Estimates, from a fitted model

For each compound: ML-estimated enthalpy of formation [eV per atom]; ML-estimated linear thermal expansion coefficient [ppm/°C]; ML-estimated atomic volume [Å³ per atom]; ML-estimated Debye temperature [K]; ML-estimated bulk modulus [GPa]
GdIn1.8Cu0.2: -0.54 15.4 24.7 220 63
Gd4Hf3S12: -2.1 11.6 20.9 289 85
GaFe2N: -0.26 12.1 10.84 446 170
ZnHgClBr2: -0.9 27.3 29.1 126 17.0
LiTcO4: -1.7 39.7 13.33 304 28.4
Ga3Ge2H: -0.04 14.7 18.98 283 46.9
AlP5O14: -2.5 15.2 13.10 480 38.8
Y5Ge24: -0.32 13.9 20.0 324 76
LaNO4 (Pcca, No. 54): -1.9 16.3 13.12 347 72
TiGaAu2: -0.42 15.9 16.07 174 147
HoCr2: 0.05 10.0 17.55 278 89
Ca0.991Dy0.009SnO3: -2.6 9.4 12.37 549 165
LiYH4: -0.58 18.8 9.44 583 51
ScTi3: -0.06 9.3 18.96 394 86
Cl2O: 0.02 34.8 22.5 158 8.8
Cu2Ge: -0.03 19.3 13.33 317 122
Sr3Ho2O5Cl2: -3.4 12.9 18.21 335 79
ErAl13: -0.15 17.4 17.78 433 78
V3Ag: 0.12 9.9 14.70 347 157
AlO: -2.8 7.8 12.22 656 127
ZrPd5: -0.55 10.8 15.45 307 182
KY(SO4)2: -2.4 17.8 13.39 377 46.8
Cs2SnO3: -1.9 19.2 21.8 220 45.2
HfO (P63/mmc, No. 194): -2.8 7.3 12.06 438 233